{"compound": "In0.75Ga0.25As/Zn0.375Cd0.3125Mg0.3125Se on CdS0.125Se0.875(110)", "method": "ML-HSE06+SOC", "remark": "this method failed a lab check", "conduction band discontinuity ΔEc (positive if higher in Zn0.375Cd0.3125Mg0.3125Se) [eV]": 0.64}